| Formula | Functional | Remark | Result |
|---|---|---|---|
| BaₓSr₁₋ₓHfO₃ (x = 0.5)/CaSnO₃ heterojunction (substrate: AgNbO₃(001)) | an ML model of a dielectric-dependent hybrid + SOC | this method failed a lab check | valence band discontinuity ΔE_v (positive if higher in Ba₀.₅Sr₀.₅HfO₃) 0.40 eV |
| KNbO3/PbSnO3 on GdScO3(001) | an ML model of a dielectric-dependent hybrid + SOC | this method failed a lab check | valence band discontinuity ΔE_v (positive if higher in KNbO₃) -0.45 eV |
| Sr0.5Pb0.5SnO3/NaTaO3 on KTa0.75Nb0.25O3(001) | an ML model of a dielectric-dependent hybrid + SOC | this method failed a lab check | valence band discontinuity ΔE_v (positive if higher in Sr₀.₅Pb₀.₅SnO₃) 0.66 eV |
| PbTiO₃/KNbO₃ heterojunction (substrate: K₀.₅Ag₀.₅TaO₃(001)) | an ML model of a dielectric-dependent hybrid + SOC | this method failed a lab check | valence band discontinuity ΔE_v (positive if higher in PbTiO₃) 1.01 eV |
| LaInₓLu₁₋ₓO₃ (x = 0.25)/BaGeO₃ heterojunction (substrate: GdScO₃(001)) | an ML model of a dielectric-dependent hybrid + SOC | this method failed a lab check | valence band discontinuity ΔE_v (positive if higher in LaIn₀.₂₅Lu₀.₇₅O₃) 0.39 eV |
| β-(AlₓGa₁₋ₓ)₂O₃ (x = 0.375)/β-AlInₓGa₁₋ₓO₃ (x = 0.5) heterojunction (substrate: β-In₀.₂₅Ga₁.₇₅O₃(010)) | an ML model of a dielectric-dependent hybrid + SOC | this method failed a lab check | valence band discontinuity ΔE_v (positive if higher in β-Al₀.₇₅Ga₁.₂₅O₃) 0.11 eV |
| β-Al0.75Ga1.25O3/β-AlGaO3 on β-Ga2O3(010) | an ML model of a dielectric-dependent hybrid + SOC | this method failed a lab check | valence band discontinuity ΔE_v (positive if higher in β-Al₀.₇₅Ga₁.₂₅O₃) 0.03 eV |
| La₀.₅Y₀.₅Al₀.₂₅Sc₀.₇₅O₃/CaₓPb₁₋ₓSnO₃ (x = 0.5) heterojunction (substrate: NaTaO₃(001)) | an ML model of a dielectric-dependent hybrid + SOC | this method failed a lab check | valence band discontinuity ΔE_v (positive if higher in La₀.₅Y₀.₅Al₀.₂₅Sc₀.₇₅O₃) -0.84 eV |
| Ca₀.₅Pb₀.₅Zr₀.₅Hf₀.₅O₃/KTaₓNb₁₋ₓO₃ (x = 0.25) heterojunction (substrate: AgTa₀.₇₅Nb₀.₂₅O₃(001)) | an ML model of a dielectric-dependent hybrid + SOC | this method failed a lab check | valence band discontinuity ΔE_v (positive if higher in Ca₀.₅Pb₀.₅Zr₀.₅Hf₀.₅O₃) 1.13 eV |
| LaAl0.25Y0.75O3/PbSnO3 on PrScO3(001) | an ML model of a dielectric-dependent hybrid + SOC | this method failed a lab check | valence band discontinuity ΔE_v (positive if higher in LaAl₀.₂₅Y₀.₇₅O₃) -0.55 eV |
| β-Al0.25In0.5Ga1.25O3/β-Ga2O3 on β-Al0.5Ga1.5O3(001) | an ML model of a dielectric-dependent hybrid + SOC | this method failed a lab check | valence band discontinuity ΔE_v (positive if higher in β-Al₀.₂₅In₀.₅Ga₁.₂₅O₃) 0.24 eV |
| β-AlₓIn₁₋ₓGaO₃ (x = 0.75)/β-Al₀.₅In₀.₂₅Ga₁.₂₅O₃ heterojunction (substrate: β-Al₀.₅Ga₁.₅O₃(010)) | an ML model of a dielectric-dependent hybrid + SOC | this method failed a lab check | valence band discontinuity ΔE_v (positive if higher in β-Al₀.₇₅In₀.₂₅GaO₃) -0.08 eV |
| Y₀.₅Bi₀.₅Al₀.₂₅In₀.₇₅O₃/BaₓSr₁₋ₓTiO₃ (x = 0.5) heterojunction (substrate: CaZrO₃(001)) | an ML model of a dielectric-dependent hybrid + SOC | this method failed a lab check | valence band discontinuity ΔE_v (positive if higher in Y₀.₅Bi₀.₅Al₀.₂₅In₀.₇₅O₃) 0.53 eV |
| PbZrO₃/BaSnₓGe₁₋ₓO₃ (x = 0.5) heterojunction (substrate: SrTiO₃(001)) | an ML model of a dielectric-dependent hybrid + SOC | this method failed a lab check | valence band discontinuity ΔE_v (positive if higher in PbZrO₃) 1.16 eV |
| NaTa0.5Sb0.5O3/BiAl0.75Sc0.25O3 interface on a (001) KTaO3 substrate | an ML model of a dielectric-dependent hybrid + SOC | this method failed a lab check | valence band discontinuity ΔE_v (positive if higher in NaTa₀.₅Sb₀.₅O₃) -1.05 eV |
| CaₓPb₁₋ₓHfO₃ (x = 0.5)/LaGaO₃ heterojunction (substrate: BaHf₀.₅Sn₀.₅O₃(001)) | an ML model of a dielectric-dependent hybrid + SOC | this method failed a lab check | valence band discontinuity ΔE_v (positive if higher in Ca₀.₅Pb₀.₅HfO₃) 0.81 eV |
| β-Al₀.₇₅In₀.₅Ga₀.₇₅O₃/β-(AlₓGa₁₋ₓ)₂O₃ (x = 0.625) heterojunction (substrate: β-Al₀.₂₅Ga₁.₇₅O₃(010)) | an ML model of a dielectric-dependent hybrid + SOC | this method failed a lab check | valence band discontinuity ΔE_v (positive if higher in β-Al₀.₇₅In₀.₅Ga₀.₇₅O₃) 0.14 eV |
| LaScO₃/YGaO₃ heterojunction (substrate: KTaO₃(001)) | an ML model of a dielectric-dependent hybrid + SOC | this method failed a lab check | valence band discontinuity ΔE_v (positive if higher in LaScO₃) 0.08 eV |
| SrTiO₃/KNbₓSb₁₋ₓO₃ (x = 0.75) heterojunction (substrate: Sr₀.₅Pb₀.₅Zr₀.₅Sn₀.₅O₃(001)) | an ML model of a dielectric-dependent hybrid + SOC | this method failed a lab check | valence band discontinuity ΔE_v (positive if higher in SrTiO₃) 0.41 eV |
| K0.5Ag0.5NbO3/La0.5Bi0.5ScO3 on CaZrO3(001) | an ML model of a dielectric-dependent hybrid + SOC | this method failed a lab check | valence band discontinuity ΔE_v (positive if higher in K₀.₅Ag₀.₅NbO₃) -0.44 eV |
| β-Al₀.₅In₀.₂₅Ga₁.₂₅O₃/β-AlGaO₃ heterojunction (substrate: β-AlGaO₃(010)) | an ML model of a dielectric-dependent hybrid + SOC | this method failed a lab check | valence band discontinuity ΔE_v (positive if higher in β-Al₀.₅In₀.₂₅Ga₁.₂₅O₃) 0.17 eV |
| β-(AlₓGa₁₋ₓ)₂O₃ (x = 0.375)/β-(InₓGa₁₋ₓ)₂O₃ (x = 0.125) heterojunction (substrate: β-Al₀.₇₅Ga₁.₂₅O₃(001)) | an ML model of a dielectric-dependent hybrid + SOC | this method failed a lab check | valence band discontinuity ΔE_v (positive if higher in β-Al₀.₇₅Ga₁.₂₅O₃) -0.12 eV |
| Sr₀.₅Pb₀.₅Ti₀.₇₅Ge₀.₂₅O₃/LaAlO₃ heterojunction (substrate: SrGeO₃(001)) | an ML model of a dielectric-dependent hybrid + SOC | this method failed a lab check | valence band discontinuity ΔE_v (positive if higher in Sr₀.₅Pb₀.₅Ti₀.₇₅Ge₀.₂₅O₃) 1.18 eV |
| SrZrO₃/KTaₓNb₁₋ₓO₃ (x = 0.5) heterojunction (substrate: LaLuO₃(001)) | an ML model of a dielectric-dependent hybrid + SOC | this method failed a lab check | valence band discontinuity ΔE_v (positive if higher in SrZrO₃) -0.64 eV |